Rough figures, taken from calculations and perturbed at random.

Q: What is the approximate r2SCAN meta-GGA E_bind for Cu_Zn (q = 0) + Sn_Zn (q = +1) -> (Cu_Zn–Sn_Zn) (q = +1) (isolated defects minus complex) for Cu on Zn's site next to Sn on Zn's site in wurtzite ZnO (P63mc)? A: 0.77 eV.
The approximate r2SCAN with HSE06 band edges result for the E_c − E_F at the interface of the K/ZnS(001) metal-semiconductor junction (remark: this method failed a lab check: a barrier's change between two contacts on one III–V crystal; this method failed a lab check: a barrier's change between two nitrides or other such compounds on Si or Ge) is about -0.15 eV.
[approximate r2SCAN (VASP, relaxed)] The ΔSBH for electrons for the P-doped a-Ti0.50Si0.50/Si contact (sample 14, dopant on Si site 1 in plane 5, with 4 Si neighbors) is -0.8 eV.
The approximate r2SCAN meta-GGA prediction for the barrier height for holes going from In0.5Ga0.5As to InP of the In0.5Ga0.5As/InP(001) interface is about 0.5 eV.
System: diffusion of Al-site Cu via Al vacancies in Al; functional: approximate r2SCAN meta-GGA; solute-vacancy binding energy (positive when binding is favorable): about 0.01 eV.
Evaluating the change in ΔE_v and ΔE_c (Si0.75Ge0.25 − Si) for tin occupying Ge or Si lattice sites at the interface of Si0.75Ge0.25 on (110)-oriented silicon (0.6×10¹⁴ atoms/cm²) (remark: the alloy is an ordered stand-in) with approximate r2SCAN meta-GGA gives about 0.00 eV.
Turning to the C-doped W Σ3(112) grain boundary (interstitial site 1), the approximate r2SCAN meta-GGA E_seg per defect amounts to about -2.07 eV.
The predicted acceptor ionization energy (0/-1) for a substitutional Ge atom neighboring a native C interstitial (Ge_C–C_i) in diamond (C), using approximate HSE06 hybrid DFT, is 3.6 eV.
The table lists the approximate HSE06 hybrid DFT E_bind for neutral defects (isolated defects minus complex) for H at an interstitial site neighboring a native O interstitial (H_i–O_i) in α-Al2O3 (R-3c) as 2.71 eV.
In this work, the barrier height for holes going from CdS to TiO2 for P63mc CdS(10-10) on P42/mnm TiO2(110) at the approximate r2SCAN+rVV10 with HSE06 band edges level is about 1.7 eV.
Next is La on the Zr site neighboring Sc on the Zr site (LaZr–ScZr) in m-ZrO2, where approximate HSE06 hybrid DFT puts the metastable (-1/-2) CTL above the VBM at 1.21 eV.
In this work, the impurity energy at the interface relative to the Ge interior for substitutional Al on the Ge site at the GaAs/Ge(110) interface (1.46×10¹⁴ atoms/cm²) at the approximate r2SCAN meta-GGA level is about -0.24 eV.
Within approximate HSE06 hybrid DFT, the (+2/0) CTL above the VBM for F on the O site neighboring Hf on the Y site (FO–HfY) in C-type Y2O3 comes to 4.65 eV.
For a system consisting of Si on the As site neighboring an As vacancy (SiAs–VAs) in GaAs, the approximate HSE06 hybrid DFT metastable (-1/-2) CTL below the CBM is 0.3 eV.
